| Crystal | Symmetry | Functional | Vibrational free energy F$_{vib}$ at T = 1000 K [meV per atom] |
|---|---|---|---|
| triclinic Au$_2$V$_2$O$_7$ | #2 | ML-r2SCAN+U | -254 |
| RbVO3 | Pnna | ML-DFT-r2SCAN | -290 |
| Ni2RhSb6 | P-31m | ML-DFT-r2SCAN | -421 |
| Os2MgFeO6 | R3 | ML-r2SCAN+U | -207 |
| PdTiTeO6 | P-31c | ML-DFT-r2SCAN | -196 |
| SrAuScS3 | P-1 | ML-DFT-r2SCAN | -399 |
| orthorhombic Mg$_3$BeTe$_4$ | #31 | ML-DFT-r2SCAN | -406 |
| hexagonal Nb$_3$P$_6$RhSe | #194 | ML-r2SCAN+rVV10 | -278 |
| trigonal ZnIF$_6$ | #149 | ML-DFT-r2SCAN | -324 |
| NdAl3(GaO3)4 | R32 | ML-r2SCAN+U | -163 |
| trigonal CsSr$_3$Br$_7$ | #159 | ML-r2SCAN+rVV10 | -562 |
| strontium copper tellurate | I4/mmm | ML-DFT-r2SCAN | -259 |